Ni2SiTe4 (space group P-3m1)
functional: ML-r2SCAN+rVV10
permittivity at 633 nm (ε1): -1.5

Ba₂Ga₅Cu (space group Cmcm, #63)
functional: ML-r2SCAN meta-GGA
width of hyperbolic range: 0.000 eV

GePRhO₆ (space group Cmme, #67)
functional: ML-r2SCAN meta-GGA
electron density of states mass: 1.35 m_e

Ca₃ScZn₄ (space group P4/mmm, #123)
functional: ML-r2SCAN meta-GGA
permittivity at 633 nm (ε1): -3.0

Ba2CaSn3O9 (space group Pm)
functional: ML-r2SCAN shifted to the HSE06 gap
predicted onset above band gap: 0.467 eV

Ba₂CrSnO₆ (space group P4/mmm, #123)
functional: ML-r2SCAN+U shifted to the HSE06 gap
onset of direct absorption at 10 per μm: 3.07 eV

Pt₃Sn (space group Pmmn, #59)
functional: ML-r2SCAN meta-GGA
sunlight absorbed by an opaque piece: 37.7 %

Al₃PSe₂ (space group R3m, #160)
functional: ML-vdW-DF-cx
volume: 23.2 Å³/atom

La₂Cu₂O₅ (space group C2/m, #12)
functional: ML-HSE06 hybrid DFT
reflectance below the gap: 0.145

SbH₄I (space group P4/nmm, #129)
functional: ML-r2SCAN+rVV10
electron mass (along c): 0.62 m_e

CaPtZn2Ge (space group I4mm)
functional: ML-r2SCAN meta-GGA
permittivity at 633 nm (ε2): 17.3

Zr₃TiO₈ (space group P1̄, #2)
functional: ML-r2SCAN meta-GGA
hole polaron binding: 305 meV

Tm₂Pd₂O (space group Cmmm, #65)
functional: ML-r2SCAN meta-GGA
Poisson ratio: 0.359

Nb₅Al₅Co₂ (space group P1, #1)
functional: ML-r2SCAN meta-GGA
hydrostatic bulk modulus: 161 GPa

CaPd₅Se (space group P4/mmm, #123)
functional: ML-r2SCAN meta-GGA
longitudinal sound speed: 4.37 km/s

PuTh2V2N2O8 (space group Pc)
functional: ML-r2SCAN meta-GGA
electron polaron mass: 8.0 m_e